Formula, Symmetry, System, Method, Remark, (1+/0) defect level above the top of the valence band [eV]
Sr₃V₂O₈, R3̄m, O self-interstitial, ML-DD-RSH-CAM, further charges may be stable, 2.15
Fr₂S₂, Immm, Cl atom occupying a S lattice site, ML-DD-RSH-CAM, further charges may be stable, 1.65
ordered GaAs₀.₅P₀.₅, I4̄2d, O atom occupying an As lattice site, ML-HSE06, further charges may be stable, 1.13
ordered Ge₀.₅Si₀.₅S₂, I4̄, Sb atom occupying a Ge lattice site, ML-DD-RSH-CAM, further charges may be stable, 2.38
SrTe, Fm3̄m, Al atom occupying a Sr lattice site, ML-r2SCAN+rVV10 with HSE06 band edges, further charges may be stable, 1.53
La₃Tc₂O₁₀, C2/m, O-on-La antisite, ML-HSE06, further charges may be stable, 0.56
Y₂O₂S, P3̄m1, Zr atom occupying an Y lattice site, ML-r2SCAN with HSE06 band edges, further charges may be stable, 3.65
AuInHfO₅, P2₁, Au vacancy defect, ML-HSE06, further charges may be stable, 1.06
kesterite-type Ag₂ZnGeSe₄, -, Sb atom occupying a Ge lattice site, ML-r2SCAN with HSE06 band edges, further charges may be stable, 0.91
CdS, P63mc, Br on S's site, ML-HSE06, further charges may be stable, 2.21
BaLa₂ZnO₅, I4/mcm, Ho atom occupying a Zn lattice site, ML-r2SCAN with HSE06 band edges, further charges may be stable; 4f levels left out, 4.33
Ti₃Sn₇O₂₀, Cmmm, Cl atom occupying an O lattice site, ML-HSE06, further charges may be stable, 3.20
HfOSe, P4/nmm, Se-on-O antisite, ML-r2SCAN with HSE06 band edges, further charges may be stable, 0.05
CdSiAsP, Cc, As vacancy defect, ML-DD-RSH-CAM, further charges may be stable, 0.59
SrY₂O₄, Pnma, O vacancy defect, ML-DD-RSH-CAM, further charges may be stable, 5.24
Tl₃Mg₂US₆, C2/m, H interstitial defect, ML-HSE06, further charges may be stable, 1.23
Ba₃In₂O₆, I4/mmm, N atom occupying an O lattice site, ML-HSE06, further charges may be stable, 0.65
GeTe, R3m, N atom occupying a Ge lattice site, ML-DD-RSH-CAM, further charges may be stable, 0.05
Rb₃BAs₂, C2/c, O atom occupying an As lattice site, ML-r2SCAN+rVV10 with HSE06 band edges, further charges may be stable, 1.78
Cd4TeSe3, R3m, F on Te's site, ML-DD-RSH-CAM, further charges may be stable, 1.28
Sr₄AlNbO₈, P2₁/c, W atom occupying a Nb lattice site, ML-HSE06, further charges may be stable, 3.62
CuInSeS, Cc, Mg atom occupying a Cu lattice site, ML-HSE06, further charges may be stable, 0.97
Sr₃Ta₆Si₄O₂₆, P6̄2m, Mn atom occupying a Ta lattice site, ML-HSE06, further charges may be stable, 0.46
Al2S3, Cc, S on Al's site, ML-DD-RSH-CAM, further charges may be stable, 0.92
LiVO₂F₂, P2₁, Mg atom occupying a Li lattice site, ML-r2SCAN with HSE06 band edges, further charges may be stable, 2.83
ZnGeO₃, C2/c, Sb atom occupying a Ge lattice site, ML-r2SCAN with HSE06 band edges, further charges may be stable, 3.04
ZrS₂, R3̄m, H interstitial defect, ML-HSE06, further charges may be stable, 1.67
Y₂InGaTe₂S₄, P2₁/m, Mg atom occupying a Ga lattice site, ML-r2SCAN with HSE06 band edges, further charges may be stable, 0.20
NaGeTe₂, P2/c, Te vacancy defect, ML-HSE06, further charges may be stable, 0.23
L-Mg₂NF, -, vanadium atom occupying a Mg lattice site, ML-r2SCAN with HSE06 band edges, further charges may be stable, 2.68
ordered Ga₀.₂₅Al₀.₇₅N, P4̄3m, N vacancy defect, ML-r2SCAN with HSE06 band edges, further charges may be stable, 3.93
BaTaF7, Pa-3, Y on Ba's site, ML-r2SCAN with HSE06 band edges, further charges may be stable, 6.68